Q: What does ML-r²SCAN+rVV10 with HSE06 band edges give for Pt3Sn (111) on Y2SiO5 (001) (X2 oxyorthosilicate structure)?
A: The barrier height ΦBn is 3.88 eV.

Q: What does ML-r²SCAN+rVV10 with HSE06 band edges give for Pd (111) on LaGaO3 (120) (orthorhombic perovskite structure)?
A: The barrier height ΦBn is 3.01 eV.

Task: estimate the ML-r²SCAN+rVV10 with HSE06 band edges result for Rh (111) on TeO2 (101) (paratellurite structure).
Answer: barrier height ΦBn 1.91 eV

Q: What does ML-r²SCAN+rVV10 with HSE06 band edges give for Al3Sc (111) on LiGaO2 (100) (β-NaFeO2 structure)?
A: The barrier height ΦBn is 1.04 eV.

Q: What does ML-r²SCAN+rVV10 with HSE06 band edges give for TiN (001) on BN (110) (zinc blende structure)?
A: The barrier height ΦBn is 1.80 eV.

Task: estimate the ML-r²SCAN+rVV10 with HSE06 band edges result for Co (0001) on NaTaO3 (120) (orthorhombic perovskite structure).
Answer: barrier height ΦBn 0.29 eV

Q: What does ML-r²SCAN+rVV10 with HSE06 band edges give for Ce (001) on MgTiO3 (10−14) (ilmenite structure)?
A: The barrier height ΦBn is 0.66 eV.

Q: What does ML-r²SCAN+rVV10 with HSE06 band edges give for Ni (111) on LaInO3 (001) (orthorhombic perovskite structure)?
A: The barrier height ΦBn is 1.58 eV.

Task: estimate the ML-r²SCAN+rVV10 with HSE06 band edges result for Sn (100) on PbF2 (111) (fluorite structure).
Answer: barrier height ΦBn 2.12 eV

Q: What does ML-r²SCAN+rVV10 with HSE06 band edges give for Ca (001) on YF3 (001) (β-YF3 structure)?
A: The barrier height ΦBn is 2.26 eV.

Q: What does ML-r²SCAN+rVV10 with HSE06 band edges give for Cd (0001) on MgAl2O4 (001) (spinel structure)?
A: The barrier height ΦBn is 3.00 eV.

Task: estimate the ML-r²SCAN+rVV10 with HSE06 band edges result for CuAu (101) on MgF2 (101) (rutile structure).
Answer: barrier height ΦBn 3.60 eV

Task: estimate the ML-r²SCAN+rVV10 with HSE06 band edges result for Pd(001) on Al2O3(0001) (corundum structure).
Answer: barrier height ΦBn 5.66 eV

Q: What does ML-r²SCAN+rVV10 with HSE06 band edges give for Na (110) on Hf-terminated SrHfO3 (010) (orthorhombic perovskite structure)?
A: The barrier height ΦBn is 0.89 eV.

Task: estimate the ML-r²SCAN+rVV10 with HSE06 band edges result for Pd (001) on BaO-terminated BaTiO3 (001) (cubic perovskite structure).
Answer: barrier height ΦBn 1.83 eV

Q: What does ML-r²SCAN+rVV10 with HSE06 band edges give for Be (0001) on KBr (001) (rock salt structure)?
A: The barrier height ΦBn is 3.99 eV.